Estimates, from a fitted model

For each compound: ML-estimated highest phonon frequency [cm-1]; ML-estimated Debye temperature θ_D [kelvins]; ML-estimated melting temperature [K]; ML-estimated formation enthalpy [eV per atom]; ML-estimated thermal conductivity [W m⁻¹ K⁻¹]
NdCrS4: 435 338 1490 -1.39 2.10
Gd6MoO12: 758 392 2183 -3.46 1.85
Mo0.6W0.4O2: 749 519 1939 -2.08 13.4
NaTeCN: 2160 163 580 -0.12 1.96
Ho4La3B3Pb3O18: 1161 331 1772 -3.05 1.39
LuSrCo4O7: 677 360 1779 -2.06 3.38
Na0.75K3.25CdP2: 360 208 957 -0.46 1.35
Si3P2O: 746 431 1339 -0.81 10.8
NaNiC2: 1788 406 1185 0.14 10.9
Zn0.7Mg0.3Se: 298 265 1557 -1.05 4.23
Cs2NaGd0.99Zr0.01Cl6: 268 190 1053 -2.48 0.84
Fe2.707Mg0.253Mn0.019In0.0042Al0.0168O4: 682 547 1722 -1.81 6.9
MgO3Y [Pnma]: 655 585 2064 -3.33 5.5
CdTe2I: 170 138 801 -0.33 0.65
LiMgH3 [#62]: 1359 751 834 -0.32 6.2
SrAlSiN3: 963 640 2006 -1.50 6.7
BSnF7 [#4]: 1147 265 592 -2.78 2.80
Sm0.1Al1.9O3: 901 862 2057 -3.49 8.8
Ba2HfO4: 558 376 2419 -3.52 2.51
Er2Mn2S7: 398 287 1401 -1.46 1.93
Cs4Fe2O5: 641 207 1213 -1.69 1.43
KInO2: 485 415 1837 -1.87 5.9
ZrMn3Co3P2O13: 1040 475 1550 -2.31 2.17
ScAgAs2: 235 285 1268 -0.69 16.1